Rough figures, taken from calculations and perturbed at random

Compound & Space group & Case & Theory & Remark & Result \\
\hline
hafnium dioxide (HfO2) & Pca21, No. 29 & Al at the Hf position next to F at the O position & approximate HSE06 & the host may rearrange around Al_Hf–F_O(+2); the host may rearrange around Al_Hf(+1) & binding energy (positive if they attract) (Fermi level at the host's own trapped hole's level) 0.63 eV \\
wurtzite beryllia & P63mc, No. 186 & Ni(i) diffusion, +2 charge state, unpaired electrons: 2 & approximate r2SCAN & - & migration barrier (within the (0 0 1) plane) 1.35 eV \\
beta-gallia & - & C at the O position next to the O vacancy & approximate HSE06 & - & binding energy (positive if they attract) (C_O(0) + v_O(0) → C_O–v_O(0)) 0.43 eV \\
IGZO (InGaZnO4) & P2/m, No. 10 & Li at the Zn position next to Sn at the In position, long-range-ordered alloy & approximate HSE06 & - & binding energy (positive if they attract) (Li_Zn(+1) + Sn_In(+1) → Li_Zn–Sn_In(+2)) -0.34 eV \\
aluminum nitride (AlN) & - & Ti at the Al position next to Y at the Al position & approximate HSE06 & - & transition level above valence band (0/-1) 4.78 eV \\
metallic rhodium (Rh) & - & F(i) diffusion & approximate r2SCAN & - & migration barrier (in all three dimensions) 1.17 eV \\
β-Si3N4 & P63/m & vacancy of Si next to interstitial H & approximate HSE06 & the host may rearrange around v_Si–H_i(+1); the host may rearrange around v_Si–H_i(0) & transition level below conduction band (+1/0) 5.8 eV \\
rock-salt titanium monocarbide & Fm-3m, No. 225 & Ti-vacancy-assisted migration of Ti-site Ga & approximate r2SCAN & The search reached its limit of time before it had tried every likely hop, so a lower path is likelier than usual; In r2SCAN the search met a form with two or more host atoms on other elements' sites, 3.9 eV under the path's top; The C atoms round a vacancy of Ti can bond to each other in many ways, of which a search meets only some & migration barrier (in all three dimensions) 6.69 eV \\
quartz (silicon dioxide) & P3221, No. 154 & B at the Si position next to Ga at the Si position & approximate HSE06 & - & binding energy (positive if they attract) (Fermi level at mid-gap) -0.72 eV \\
Nb & Im-3m & Pd migration by the vacancy mechanism, bcc, on Nb's site, paired with a vacancy of Nb & approximate r2SCAN & - & migration barrier (in all three dimensions) 1.05 eV \\
zinc-blende GaAs & F-43m & B on Ga's site next to In on Ga's site & approximate HSE06 & - & binding energy (positive if they attract) (Fermi level at the conduction band's bottom) -0.06 eV \\
2H-molybdenum(IV) sulfide & - & Ti at the Mo position next to the Mo vacancy & approximate HSE06 & - & binding energy (positive if they attract) (Ti_Mo(0) + v_Mo(0) → Ti_Mo–v_Mo(0)) 1.47 eV \\
4H-silicon carbide & - & Sc at the Si position next to vanadium at the Si position & approximate HSE06 & - & binding energy (positive if they attract) (Fermi level at the conduction band's bottom) -0.49 eV \\
cadmium telluride (CdTe) & - & In at the Cd position next to H at an interstitial site & approximate HSE06 & - & binding energy (positive if they attract) (Fermi level at the conduction band's bottom) 0.46 eV \\
zinc(II) oxide (ZnO) & - & Sn at the Zn position next to the Zn vacancy & approximate HSE06 & - & transition level above valence band (+2/+1) 0.46 eV \\
wurtzite GaN & P63mc & Li on Ga's site next to Sc on Ga's site & approximate HSE06 & - & binding energy (positive if they attract) (Li_Ga(-1) + Sc_Ga(0) → Li_Ga–Sc_Ga(-1)) -0.26 eV \\